ML estimates (not first-principles results):

| Crystal | Space group | System | Functional | Remark | Result |
|---|---|---|---|---|---|
| Sr2MnAg3Sb4 (strontium manganese silver antimonide) | P-4m2 | - | ML-r2SCAN meta-GGA | - | plasma frequency 3.99 eV |
| intermetallic LaPt2Ga2 | P4/nmm | - | ML-r2SCAN meta-GGA | - | plasma frequency 4.31 eV |
| La3GaGe3 (lanthanum gallium germanide) | Imm2 | - | ML-r2SCAN meta-GGA | - | formation energy -0.88 eV/atom |
| crystalline CdTi on amorphous ZrO2 with 2 O/nm² between them | - | - | ML-r2SCAN meta-GGA | a learned potential made the glass; this method failed a lab check | effective work function 3.63 eV |
| BiTaTe2 (bismuth tantalum telluride) | P1 | - | ML-HSE06 hybrid DFT | - | predicted band gap 0.00 eV |
| Li4Y3SbSe8 | R-3m | - | ML-r2SCAN meta-GGA | - | mean electron effective mass 0.53 m_e |
| C28H18N4O2 | P-1 | - | ML-r2SCAN+rVV10 | - | mean electron effective mass 4.7 m_e |
| Y2RuPd | P4/mmm | - | ML-r2SCAN meta-GGA | - | phonon-limited resistivity at 300 K 9.0 μΩ cm |
| amorphous Ta0.92P0.08Ox | - | - | ML-r2SCAN+rVV10 | a learned potential made the glass | formation energy -2.97 eV/atom |
| Au2Ga/GaN (0001) interface | - | - | ML-r2SCAN with HSE06 band edges | this method failed a lab check | electron barrier 1.03 eV |
| ScPd2Ga on diamond(111) | - | - | ML-r2SCAN with HSE06 band edges | this method failed a lab check | electron barrier 4.15 eV |
| amorphous Si0.54Sc0.37Ti0.09O1.81 | - | - | ML-r2SCAN meta-GGA | a learned potential made the glass | predicted gap with tail states 3.45 eV |
| Pa(SO4)3 | R-3 | neutral vacancy on the O sublattice (VO), O-rich limit | ML-r2SCAN meta-GGA | - | formation energy 1.40 eV |
| zirconium | P6_3/mmc | dilute S impurity | ML-r2SCAN meta-GGA | - | heat of solution from its element -1.31 eV |
| Na3Mo2O6F3 | P63/mmc | - | ML-r2SCAN meta-GGA | without LO-TO splitting | highest zone-center phonon frequency 975 cm-1 |
| C18H26N2O14S2 | P-1 | - | ML-r2SCAN+rVV10 | - | hole mass 10.9 m_e |
| Au8InSi2 (gold indium silicide) | C2/m | - | ML-r2SCAN meta-GGA | - | formation energy -0.02 eV/atom |
| ZrO2–Nb3Tl interface | - | - | ML-r2SCAN meta-GGA | a learned potential made the glass; this method failed a lab check | effective work function 4.00 eV |
| intermetallic Mg7Sc35Al4Ni3 | P6_3mc | - | ML-r2SCAN meta-GGA | - | bulk modulus 60 GPa |
| PdAs2 (110)/ZnO (11-20), lattice match 3 | - | - | ML-r2SCAN+rVV10 with HSE06 band edges | this method failed a lab check | electron barrier 0.24 eV |
| Sr15Ti16PbO48 (strontium titanium lead oxide) | Cm | - | ML-HSE06 hybrid DFT | - | predicted band gap 3.22 eV |
| FeCoB2 (iron cobalt boride) | Pmmn | - | ML-r2SCAN, quasi-harmonic to first order | - | mean linear thermal expansion at 300 K by r2SCAN 7.5 10⁻⁶/K |
| CoMnF6 | I4/mmm | (001) surface, from the bulk band edges | ML-r2SCAN+U | - | ionization energy 8.91 eV |
| Ga2SiS5 | Cmc2_1 | - | ML-HSE06 hybrid DFT | - | predicted band gap 3.01 eV |